A fitted model's guesses for known or invented materials (not first-principles results):

With ML-r²SCAN+rVV10, we obtain for monolayer PtTe2 on Au(110) an unrelaxed separation energy per unit area of 1.1 J/m2.
Calculations on the actinium dihydride (110)/tantalum nitride (10-11) (P-6m2) interface with ML-r²SCAN+rVV10 (remark: this method failed a lab check) yield an ideal work of separation (W_sep) of 2.5 J/m2.
With an ML model of a learned potential, we obtain for a-S-Se-Ga-Te (28 at.% Se, 6 at.% Ga and 6 at.% Te, balance S) a ρ of 3.1 g/cc.
With ML-r²SCAN+rVV10, we obtain for a-Si21.4Al15.5O56.7N6.3 (remark: a learned potential made the glass) a Young's modulus of 106 GPa.